Estimates for ideal, clean interfaces

ML-estimated r2SCAN+rVV10 predicts that KO(111)/CaMg<sub>2</sub>Sb<sub>2</sub>(0001) has a work of separation per unit area of 1 J m⁻².
ML-estimated r2SCAN+rVV10 predicts that the Bi(0001)–Si-terminated W<sub>5</sub>Si<sub>3</sub>(110) (W5Si3 structure) interface (remark: this method has passed no lab check, and failed one on pairs that react) has an interface separation energy of 0.8 J m⁻².
ML-estimated r2SCAN+rVV10 gives Pm-3n W(111) on P63/mmc CrSb(0001) a work of separation per unit area of 4.29 J m⁻².
ML-estimated r2SCAN+rVV10 predicts that Nb<sub>21</sub>S<sub>8</sub>(100)/Hf<sub>2</sub>Ge(101) has a work of separation per unit area of 3.11 J m⁻².